A fitted model's guesses for known or invented materials

compound	functional	remark	density [g/cm^3]
amorphous Zn77Ca23 oxynitride with 41% N	ML-r²SCAN+rVV10	a learned potential made the glass	4.73
amorphous Zn62Ag38 oxide	ML-r²SCAN+rVV10	a learned potential made the glass	6.38
amorphous Te49As29Se22	ML-r²SCAN+rVV10	a learned potential made the glass	5.19
amorphous Al56La38B6 oxynitride with 28% N	ML-r²SCAN+rVV10	a learned potential made the glass	4.61
amorphous B72Si28 oxynitride with 25% N	ML-r²SCAN+rVV10	a learned potential made the glass	2.05
amorphous Hf0.36Zr0.28Al0.24Si0.12O0.79N0.73	ML-r²SCAN+rVV10	a learned potential made the glass	6.57
amorphous Sc40Al38Se22	ML-r²SCAN+rVV10	a learned potential made the glass	3.51
amorphous Ta58Nb33La9 oxide	ML-r²SCAN+rVV10	a learned potential made the glass	6.31